Predictions of a model fitted to DFT for materials that may not exist.

formula; space group; system; method; CH3 adsorption energy (RPBE) [eV]
Sb4SiSe8; F-43m; (110) surface; ML-RPBE; 1.11